Formula, Space group, Case, Functional, Result
WSeS (tungsten sulfoselenide), "P-6m2, #187", temperature: 300 K, ML-r2SCAN+rVV10, c-axis lattice thermal conductivity 1.7 W/mK
Ba3Ge3Si, "C2/m, #12", -, ML-r2SCAN, √⟨v_F²⟩ 3.4 ×10⁵ m/s
In2Te2S, "I41md, #109", -, ML-r2SCAN+rVV10 and r2SCAN, polaron-renormalized hole effective mass 0.8 m₀
IrNi6, "P-1, #2", -, ML-r2SCAN, "ε″ (interband, 0.5 eV) 119"
Mn4AuCu5, "P4/mmm, #123", -, ML-r2SCAN, Debye sound velocity vD 2.5 km s⁻¹
RbCaBr3, I4/mcm, -, ML-r2SCAN+rVV10 shifted to the HSE06 gap, long-wavelength Δn 0.007
EuAgI3, Cmcm, -, ML-r2SCAN+rVV10 shifted to the HSE06 gap, optical constant n at 589 nm 2.2
ZnCd2Se3, "I-42d, #122", temperature: 300 K, ML-r2SCAN, volumetric specific heat at constant volume 1.5 MJ/(m³ K)
Sc2PdAg, P4/mmm, -, ML-r2SCAN, Young's modulus 91 GPa
CeP2O7, P21/c, -, ML-r2SCAN shifted to the HSE06 gap, static index of refraction (electronic only) 1.8
Co2Nd5O12, "P63/mmc, #194", -, ML-r2SCAN, ΔEf with SOC -2.8 eV/atom
Cd2Rb3Br3Cl4, "Immm, #71", -, ML-r2SCAN+rVV10, electron DOS effective mass 0.4 m₀